Machine-learning estimates, not calculations

ML-predicted HSE predicts that the vacancy–Ni complex (v(Si)–Ni(i)) in Si (elemental silicon) has a binding energy for (v(Si)–Ni(i))^{0} from v(Si)^{0} + Ni(i)^{0} (energy released on pairing) of 1.33 eV. ML-predicted HSE gives the Be–Nb complex (Be(Hf)–Nb(Hf)) in monoclinic hafnium(IV) oxide a binding energy for Fermi level in the middle of the gap (energy released on pairing) of 0.78 eV. ML-predicted HSE predicts that migration of the As interstitial in anatase titanium(IV) oxide (No. 141) (charge state -1) has a migration barrier of 1.13 eV. estimated r²SCAN predicts that diffusion of the Zr(C)-v(C) complex in diamond-cubic carbon (No. 227) (charge state +1) has a migration barrier of 9.36 eV. estimated HSE gives the Al–Be complex (Al(Ga)–Be(i)) in InGaZnO4 (indium gallium zinc oxide) (No. 10) (ordered arrangement of the alloy atoms) a binding energy for (Al(Ga)–Be(i))^{+2} from Al(Ga)^{0} + Be(i)^{+2} (energy released on pairing) of 0.06 eV. ML-estimated HSE predicts that Al on Mg's site next to Te on O's site in MgO (Fm-3m) (remark: shallow levels aren't counted) has a transition level ε(+2/+1) measured from the VBM of 1.06 eV. ML-HSE predicts that the C–Cu complex (C(Ga)–Cu(i)) in GaN (gallium mononitride) has a binding energy for neutral pair from neutral constituents (energy released on pairing) of 2.98 eV. ML-HSE gives the Nb–O complex (Nb(W)–O(i)) in 2H-tungsten(IV) selenide a binding energy for Fermi level in the middle of the gap (energy released on pairing) of 0.17 eV. surrogate HSE gives the K–La complex (K(Zr)–La(Zr)) in monoclinic zirconium(IV) oxide (No. 14) a binding energy for neutral pair from neutral constituents (energy released on pairing) of 0.96 eV. ML-r²SCAN predicts that migration of the Si interstitial in CdTe (cadmium(II) telluride) (charge state +2) has a migration barrier of 0.69 eV. ML-HSE predicts that the Be–F complex (Be(i)–F(i)) in beta-gallium sesquioxide has a binding energy for (Be(i)–F(i))^{+1} from Be(i)^{+2} + F(i)^{-1} (energy released on pairing) of 1.4 eV. surrogate HSE gives Al on Mo's site next to interstitial Na in 2H-MoS2 (P63/mmc) (remark: shallow levels aren't counted) a transition level ε(−1/−2) measured from the VBM of 0.59 eV. surrogate HSE gives the Sr–W complex (Sr(In)–W(In)) in CuAu-I ordered In0.5Ga0.5As (ordered arrangement of the alloy atoms) a binding energy for Fermi level at the conduction band minimum (energy released on pairing) of 0.38 eV. ML-predicted r²SCAN predicts that Ag migration by the vacancy mechanism in Sc2O3 (Ia-3) (bixbyite, on Sc's site, paired with a vacancy of Sc, charge -4) has a migration barrier of 2.35 eV. estimated HSE predicts that the Hf–vacancy complex (Hf(Ga)–v(Ga)) in GaAs (gallium monoarsenide) has a binding energy for neutral pair from neutral constituents (energy released on pairing) of 1.64 eV. ML-HSE predicts that the C–Cl complex (C(O)–Cl(O)) in alpha-tin(II) oxide (No. 129) has a binding energy for neutral pair from neutral constituents (energy released on pairing) of 0.31 eV.